Compound; Space group; Case; Method; Remark; Result
Cr₃Mo₂C₂N₃; P6̄m2; -; ML-DFT (r2SCAN); -; bulk-to-shear modulus ratio 1.4
Rb₂SnS₃; P1̄; Sr incorporated on the Rb sublattice (Sr(Rb)); ML-hybrid DFT (HSE06); further charges may be stable; E_CBM - E(+/0) 0.6 eV
TaNbCr; I4mm; -; ML-DFT (r2SCAN); probably metallic, and in good metals electrons carry most of the heat; glass limit of κ_lat 0.83 W/m·K
Sr₃Pd₃F₁₆; P4/mmm; -; ML-r2SCAN shifted to the HSE06 gap; -; νd 12
cupric pyrophosphate; C2/c; neutral O vacancy defect (v(O)); ML-DFT (r2SCAN); -; change in net magnetic moment per vacancy 0.01 Bohr magnetons
Sr₂PdF₆; Cmce; -; ML-DFT (r2SCAN); -; optical anisotropy Δn 0.03
Cu₂AgSe; I4₁/amd; -; ML-r2SCAN+rVV10; -; root-mean-square Fermi velocity 6.2 ×10⁵ m/s
ZrMnIn₄; P2₁/m; -; ML-DFT (r2SCAN); -; ε″ (interband, 1.25 eV) 36
Ce₂Al; I4/mmm; -; ML-r2SCAN+rVV10; -; absolute DOS spin polarization at EF 11 %
Ti₃Ni₂Ag; P4/mmm; -; ML-DFT (r2SCAN); -; volume-specific absorption cross-section σ_abs/V of a small sphere in H₂O (400–700 nm) 15 μm²/μm³
Ba₃Y₆Al₂In₂Se₁₆; Pnma; -; ML-r2SCAN+rVV10; -; E(VB) − E(VB−1) 0.00 eV
KBi(PO₃)Cl₃; P2₁/c; -; ML-r2SCAN shifted to the HSE06 gap+SOC; -; direct optical absorption coefficient α at λ = 589 nm 0 per μm